# Output of a DFT surrogate for possibly hypothetical materials

ML-r2SCAN+rVV10 run on Cu3Au(111)/ML HfSe2 finished: unrelaxed work of separation = 0.75 J/m²
ML-r2SCAN+rVV10 run on ZrC(100)/ML PdS2 finished: unrelaxed work of separation = 0.81 J/m²
ML-RPBE run on Co3Ga2In3CrLa (space group Cmmm), (001) slab finished: adsorption energy of Cl by RPBE = -1.81 eV
ML-r2SCAN+rVV10 run on amorphous Ir53Sc33B14 oxide (remark: a learned potential made the glass) finished: formation energy = -2.37 eV/atom
ML-r2SCAN run on Sc18In4As2P9S3 (space group R-3m) finished: resistivity at 300 K = 39.7 μΩ cm
ML-r2SCAN run on NaLiO (space group Pnma) finished: formation energy = -1.65 eV per atom
ML-r2SCAN run on ScLu2Y3P6 (space group P4/mmm) finished: shear modulus = 67 GPa
ML-r2SCAN run on Cr in Ir at 850 K finished: free energy of segregation to grain boundaries = -0.10 eV
ML-r2SCAN run on a-SiO2 with a crystalline W3TaC4 metal gate (remark: a learned potential made the glass; this method failed a lab check) finished: effective work function = 4.18 eV
ML-r2SCAN run on STh10CuP12 (space group P6_3/mmc) finished: shear modulus = 48.7 GPa
ML-HSE06 run on Cs2InGeTe4Au3 (space group P2_1), (102) slab, from the bulk band edges finished: ionization potential = 4.79 eV
ML-r2SCAN+rVV10 run on Ga4Zn3Mg10Te16O3 (space group Cm), (010) slab finished: ionization potential = 5.55 eV
ML-r2SCAN+rVV10 run on YPS4 (space group P2_1/c) finished: mean electron effective mass = 1.11 electron masses
ML-r2SCAN run on InAg5Ge2 (space group I4/mmm) finished: shear modulus = 15.2 GPa
ML-r2SCAN with HSE06 band edges run on RhSn2/AlGaN2(10-10) stack (remark: this method failed a lab check) finished: electron barrier = 2.10 eV
ML-r2SCAN run on InAg2O5 (space group C2/c) finished: predicted band gap = 0.00 eV